Estimated by a model fitted to DFT

diamond cubic Si, nearest-neighbor pair of a Fe_i interstitial and substitutional Se on the Si sublattice / surrogate HSE06 / E_B (neutral): 0.57 eV
α-quartz SiO2, nearest-neighbor pair of Y in place of one Si atom and F in place of one O atom / ML-estimated HSE06 / E_B (neutral): 6.33 eV
2H-MoS2, nearest-neighbor pair of a Ti_Mo substitution and substitutional Re on the Mo sublattice / surrogate HSE06 / neutral binding energy: 1.28 eV
zinc-blende GaAs (space group F-43m), complex of Se replacing an As atom and Y at a Ga site / estimated HSE06 / Fermi-level-dependent binding energy at the conduction band's bottom: 0.21 eV
monoclinic HfO2, first-neighbour pair formed by F at a site normally held by O and Nb on the Hf sublattice / ML-HSE06 / energy released by the reaction F_O(+1) + Nb_Hf(-1) → F_O–Nb_Hf(0): 0.44 eV
wurtzite AlN (space group P63mc), Te_N-Ti_Al complex / ML-predicted HSE06 / binding energy when E_F lies at the valence band's top: -0.83 eV
rutile TiO2, As on Ti's site next to Ga on Ti's site / ML-HSE06 / binding energy for all-neutral constituents: 2.71 eV
rhombohedral LaAlO3, complex of K replacing an Al atom and Nb at a La site / ML-HSE06 / binding energy (attraction positive) for K_Al(0) + Nb_La(+2) → K_Al–Nb_La(+2): 0.95 eV